Output of a DFT surrogate for real and hypothetical materials

A vacancy on the B sublattice (VB) in GeSiB<sub>5</sub> (No. 12) was studied in ML-HSE06 (remark: further charges may be stable), where its E(0/+) - E<sub>VBM</sub> equals 1.01 eV.
Co(0001) on HfO2(100) (polar orthorhombic hafnia structure) was studied in ML-r2SCAN+rVV10 (remark: this method failed a lab check), where its separation work equals 1.45 J m⁻².
A neutral Pd vacancy in NaPdCl6 (P21/c) (Pd-rich) was studied in ML-r2SCAN+rVV10, where its ΔE<sub>f</sub> equals 4.03 eV.
Ti5Fe8Ni5 (C2/m) was studied in ML-r²SCAN, where its plasma frequency ω<sub>p</sub> equals 2.64 eV.
hydrogen(111) (No. 205) was studied in ML-r2SCAN+rVV10, where its surface energy σ equals 0.39 J m⁻².
Within ML-r2SCAN+rVV10, ZrSrP<sub>2</sub> (No. 194) is found to have a shear elastic modulus of 54 GPa.
Within ML-r²SCAN, ScTlSe<sub>2</sub>(10-10) (No. 194) is found to have a VBM depth below vacuum of 4.97 eV.
The (110) surface of CsTe2S4 (P1) (from the bulk band edges) was studied in ML-r²SCAN, where its VBM depth below vacuum equals 4.78 eV.
The point defect Co_Zr in NdZr₃F₁₅ (R3m) was studied in ML-r2SCAN with HSE06 band edges (remark: further charges may be stable; 4f levels left out), where its acceptor ionization energy (−/0) equals 3.00 eV.
magnesium tin nitride(331) (No. 227) (from the bulk band edges) was studied in ML-r²SCAN, where its VBM depth below vacuum equals 5.40 eV.
hexagonal In<sub>2</sub>Se<sub>3</sub> (10-10) with a TaN (10-11) [P-62m] overlayer was studied in ML-r2SCAN+rVV10 with HSE06 band edges (remark: this method failed a lab check), where its Φ<sub>Bn</sub> equals 0.39 eV.
a-ZrO<sub>2</sub> with a CrSr overlayer was studied in ML-r²SCAN (remark: a learned potential made the glass), where its unrelaxed work of separation equals 2.98 J m⁻².
La2Rh2Al (C2/c) was studied in ML-r²SCAN, where its estimated band gap E<sub>g</sub> equals 0.00 eV.
The (10-1) surface of NaSO2 (P2/c) was studied in ML-r²SCAN, where its surface energy σ equals 0.23 J m⁻².
a-HfO<sub>2</sub> with a Mo<sub>3</sub>In overlayer was studied in ML-r²SCAN (remark: a learned potential made the glass), where its unrelaxed work of separation equals 1.05 J m⁻².
rubidium hexafluorobromate (No. 148) was studied in ML-r²SCAN, where its ε<sub>inf</sub> equals 2.46.
Within ML-r²SCAN, amorphous Ge<sub>22.6</sub>Sc<sub>13.8</sub>O<sub>59.2</sub>N<sub>4.5</sub> (remark: a learned potential made the glass) is found to have a formation energy per atom of -2.50 eV per atom.
MgCu<sub>2</sub>SiTe<sub>4</sub> (No. 121) was studied in ML-GW (G₀W₀@r2SCAN), where its estimated band gap E<sub>g</sub> equals 1.45 eV.
Within ML-PBEsol, Mg<sub>4</sub>B<sub>6</sub>O<sub>13</sub> (No. 66) is found to have a compression modulus of 173 GPa.
amorphous Ni63Co17Ti20 was studied in ML-r²SCAN (remark: a learned potential made the glass; the modulus is about 15% above a fully relaxed glass's), where its Young's modulus E equals 134 GPa.
Within ML-r2SCAN+rVV10, averaged at 300 K, Cd<sub>2</sub>ZnSe<sub>3</sub> (No. 43) is found to have an average effective mass of holes of 0.76 m0.
Within ML-r2SCAN+U, Nb<sub>3</sub>ScO<sub>9</sub> (No. 15) is found to have an estimated band gap E<sub>g</sub> of 4.22 eV.
Within ML-HSE06 + spin-orbit coupling, In<sub>x</sub>Ga<sub>1−x</sub>As (x = 0.75)/Al<sub>x</sub>Ga<sub>1−x</sub>As (x = 0.4375), pseudomorphic on GaSb(001) (remark: this method failed a lab check) is found to have a CBM of Al<sub>0.4375</sub>Ga<sub>0.5625</sub>As relative to In<sub>0.75</sub>Ga<sub>0.25</sub>As of 0.61 eV.
Within ML-r²SCAN, Zr<sub>3</sub>ORh<sub>2</sub>Pd<sub>3</sub> (No. 189) is found to have a shear elastic modulus of 60 GPa.